Properties predicted by machine learning for possibly hypothetical materials.

intermetallic MgTi35 [P-6m2, no. 187]
functional: ML-r2SCAN, from the Fermi surface
average unscreened plasma frequency: 1.9 eV

amorphous SiO2/HfO2 stack with an oxide layer whose cations are 75% lead and 25% thorium
functional: ML-DFT-r2SCAN
remark: a learned potential made the glass; this method failed a lab check; the HfO2 is largely crystalline
ΔV_th: -0.74 V

RbBaRhH6 (rubidium barium rhodium hydride) [F-43m, no. 216]
functional: ML-DFT-r2SCAN
elastic shear modulus: 14 GPa

interface of Ge with Ge0.34375Si0.65625 (substrate: Si(001))
functional: ML-HSE06 with spin–orbit coupling
remark: this method failed a lab check
band offset VBM(Ge) − VBM(Si0.65625Ge0.34375): 0.7 eV